Predictions of a model fitted to DFT for real and hypothetical materials (not calculations).

Li₆U₂ZrP₆ (P3̄1m, No. 162) was studied in ML-r2SCAN, where its density of electronic states at εF equals 0.261 per eV per atom.
Within ML-r2SCAN, Ba₆CuAg (P3̄1c, No. 163) is found to have a density of electronic states at εF of 0.81 per eV per atom.
HfFeN3 (P-1) was studied in ML-r2SCAN, where its density of electronic states at εF equals 0.117 per eV per atom.
Ca₆Ti₃Si₂Ge₃Ru₄ (C2/m, No. 12) was studied in ML-r2SCAN, where its density of electronic states at εF equals 0.490 per eV per atom.
Within ML-r2SCAN, PdNi2 (Cmcm) is found to have a density of electronic states at εF of 1.13 per eV per atom.
TiPt₅Co₆ (Immm, No. 71) was studied in ML-r2SCAN, where its density of electronic states at εF equals 0.622 per eV per atom.
Within ML-r2SCAN, LaTi₃O₄ (P4₂/m, No. 84) is found to have a density of electronic states at εF of 0.247 per eV per atom.
K9Ca3Sc8Sb6O20 (Imm2) was studied in ML-r2SCAN, where its density of electronic states at εF equals 0.0632 per eV per atom.